Estimated by a model fitted to DFT

Formula; Symmetry; System; Functional; Migration barrier [eV]
Y2O3; Ia-3; Si migration by the interstitial mechanism, bixbyite, charge -2; estimated DFT-r2SCAN; 1.55